Crystal & Space group & System & Functional & Result \\
\hline
NaLi$_2$V$_3$O$_9$ & P6$_3$mc & Ti$_\text{V}$ & ML-r2SCAN, against HSE06's band edges & deepest defect energy level (above the VBM or below the CBM, whichever is closer) 1.68 eV \\
Y$_3$Pd$_7$Ge$_2$ & I4/mmm & - & ML-r²SCAN & lightness (L*) 77.5 \\
YHfRhPd & F$\bar{4}$3m & - & ML-r²SCAN & absorptive part of the interband relative permittivity at 1 eV 19.1 \\
Ca3Hf6Mn3Ga2Se20 & P212121 & at 300 K & ML-r²SCAN & frequency below which phonons contribute 90% of κ$_L$ 76 1/cm \\